{"compound": "NbSi₂/CdSe(101̄0) contact", "method": "ML-DFT-r2SCAN", "interfacial energy [J/m²]": 1.47}
{"compound": "Hf₂Pd/Ga₂AsSb(001) contact", "method": "ML-DFT-r2SCAN", "interfacial energy [J/m²]": 0.21}
{"compound": "Re/Si(110) contact", "method": "ML-DFT-r2SCAN", "interfacial energy [J/m²]": 0.93}
{"compound": "NbGe₂/CdSe(101̄0) contact", "method": "ML-DFT-r2SCAN", "interfacial energy [J/m²]": 1.13}
{"compound": "HfGe/CdS(101̄0) contact", "method": "ML-DFT-r2SCAN", "interfacial energy [J/m²]": -0.23}
{"compound": "Zr3Ga2 on 4H-SiC(000-1)", "method": "ML-DFT-r2SCAN", "interfacial energy [J/m²]": 1.36}
{"compound": "Sc₃In/GaSb(100) contact", "method": "ML-DFT-r2SCAN", "interfacial energy [J/m²]": -0.87}
{"compound": "YRh₅/6H-SiC(0001) contact", "method": "ML-DFT-r2SCAN", "interfacial energy [J/m²]": -0.44}
{"compound": "VPd₃/GaSb(110) contact", "method": "ML-DFT-r2SCAN", "interfacial energy [J/m²]": -0.13}
{"compound": "Nb₂Se₃/SiGe(110) contact", "method": "ML-DFT-r2SCAN", "interfacial energy [J/m²]": 0.98}
{"compound": "TiPt₃/Ga₂AsSb(110) contact", "method": "ML-DFT-r2SCAN", "interfacial energy [J/m²]": 0.52}
{"compound": "V₂Ga₅/InGaAs₂(001) contact", "method": "ML-DFT-r2SCAN", "interfacial energy [J/m²]": 0.99}